Estimates, from a fitted model

ML-estimated optical refractive index:
Yb2Y4O9 (ytterbium yttrium oxide): 1.88
Na6S2BrO8F: 1.47
Pr2CrO6: 2.15
Cs3Cu3Bi2F15 (cesium copper bismuth fluoride): 1.55
NaSeH3O5 (#9): 1.51
N0.9Br0.1O4CoCl3: 1.75
N2Cl8SiF6: 1.61
TlBrO3: 1.96
CrTeO4 (#14): 2.14
PH4NiCl3: 1.83
Na0.78Sr0.998Ce0.001PS4.221: 2.06
Sr1.15Be0.3In1.1Si0.45O4: 1.84
SeF4: 1.49
GePtSe4: 4.01
GaBa2IN2: 2.29
AgLiSO4: 1.64
FeNa3C6N6: 1.56
PrSr2SbO6: 1.94
Al0.77Ga0.23N (aluminum gallium nitride): 2.14
K3TbGe2O7: 1.66
Pb3SeI3Br (P21/m): 3.03
Rb3NaFeCl6 (rubidium sodium iron chloride): 1.59
Eu0.92La0.08O0.96 (europium lanthanum oxide): 2.13
CuHfF6 (copper hafnium fluoride): 1.43